1. melt-quenched amorphous La14.8Hf14.5Al7.8O62.9: ML-r²SCAN+rVV10 (remark: a learned potential made the glass) formation energy -3.66 eV/atom
2. Dy on CdTe(001): ML-r2SCAN interfacial energy -1.86 J m⁻²
3. FeAsO4 in P-1: ML-HSE06, on the structure from r²SCAN+U electronic part of the relative permittivity (εel) 3.46
4. Ca4O2SeS in P2/m: ML-HSE06 electronic part of the relative permittivity (εel) 4.18
5. BaRhAsO6 in C2/c: ML-r2SCAN average electron effective mass 10.2 m_e
6. As2GeS6 in P2/c: ML-r²SCAN+rVV10 estimated bandgap energy 1.45 eV
7. lanthanum calcium oxide La2CaO4 in Pnma: ML-evGW0 estimated bandgap energy 5.47 eV
8. intermetallic Li4ThPt2 in P42/mnm: ML-r2SCAN shear modulus μ 20.4 GPa
9. amorphous Si88B8Al4 oxynitride with 79% N: ML-r²SCAN+rVV10 (remark: a learned potential made the glass) formation energy -1.39 eV/atom
10. cadmium hafnium oxide Cd5Hf4O13 in Cmc21: ML-r2SCAN high-frequency dielectric constant ε∞ (r2SCAN) 4.56
11. GaSb0.375As0.625/Al0.1875In0.8125P heterojunction, pseudomorphic on InP(001): ML-HSE06 with spin–orbit coupling (remark: this method failed a lab check) conduction-band edge of In0.8125Al0.1875P above that of GaAs0.625Sb0.375 0.20 eV
12. melt-quenched amorphous Si23.5Mg10.3Ti2.9O63.2: ML-HSE06 (remark: a learned potential made the glass) estimated E_gap (incl. tail states) 4.55 eV
13. CaScTiSiPt3 in P213: ML-r2SCAN estimated bandgap energy 0.00 eV
14. zirconium nitride Zr2N in Pbcn: ML-PBEsol bulk elastic modulus 182 GPa
15. crystalline Nb3VN4 in contact with a-HfO2: ML-r2SCAN (remark: a learned potential made the glass; this method failed a lab check) Φm,eff 3.74 eV
16. melt-quenched amorphous AgGeS (atomic ratio Ag:Ge:S = 8:7:85): ML-r²SCAN+rVV10 (remark: a learned potential made the glass) formation energy 0.06 eV/atom
17. Ge0.3125Si0.6875/AlAs heterojunction, pseudomorphic on InAs0.25P0.75(110): ML-HSE06 with spin–orbit coupling (remark: this method failed a lab check) conduction-band edge of AlAs above that of Si0.6875Ge0.3125 0.70 eV
18. intermetallic CoNi3 in Pmma: ML-r2SCAN bulk elastic modulus 222 GPa
19. Ni3N(0001) [P6322]/NiB(111) [Cmcm] interface, fit 3: ML-r²SCAN+rVV10 (remark: this method failed a lab check) work of separation W_sep 4.30 J m⁻²
20. Mg2Ga4Si5O18 in Cccm: ML-r2SCAN average LTC at 300 K excluding isotope scattering, from r2SCAN Boltzmann transport calculations 6.0 W/m·K
21. BaNiIO6 in P312: ML-r2SCAN average electron effective mass 5.5 m_e
22. Ba4Ni3O10 in I4/mmm: ML-HSE06 estimated bandgap energy 0.00 eV
23. intermetallic Nd2Co2In (112) surface in Immm: ML-r2SCAN specific surface energy 1.02 J m⁻²
24. sodium terbium gold telluride Na2TbAu2Te4 in C2/m, (001) surface: ML-r2SCAN work function φ 4.02 eV